Compound & Space group & Method & Separation between the lowest conduction band and the next one of the same spin [eV] \\
\hline
Cs2SrMnF6 & Fm-3m & ML-r2SCAN+U & 1.07 \\
Ge10H32FeN6O16S2 & P-1 & ML-r2SCAN+U+rVV10 & 0.22 \\
SrMgCu2O4 & Amm2 & ML-DFT (r2SCAN) & 0.12 \\
monoclinic CoMo3O23Sr6Te5 & P2 & ML-r2SCAN+U & 0.07 \\
SbMoAs2O7 & P21 & ML-r2SCAN+U & 0.05 \\
triclinic MgMoO12ScTi4 & P1 & ML-r2SCAN+U & 0.02 \\
AgCrSnO4 & Imma & ML-DFT (r2SCAN) & 1.28 \\
triclinic Fe2MoO6 & P-1 & ML-r2SCAN+U & 0.02 \\
KNiInCl6 & P312 & ML-r2SCAN+U+rVV10 & 0.00 \\
AlCrMgO4 spinel & Imma & ML-r2SCAN+U & 0.02 \\
CsCoCrF6 & C2/m & ML-r2SCAN+U & 0.21 \\
KEu(GaH4)3 & P21212 & ML-DFT (r2SCAN) & 0.23 \\
rhombohedral Cl6MnNa2Sn & R3 & ML-r2SCAN+U+rVV10 & 0.08 \\
Cs2PaNpO6 & P4/mmm & ML-DFT (r2SCAN) & 0.03 \\
monoclinic InLaNiO6Ru & C2 & ML-r2SCAN+U & 0.07 \\
monoclinic Ir5Mg5O20Rh2Tl3 & P2/m & ML-r2SCAN+U & 0.04 \\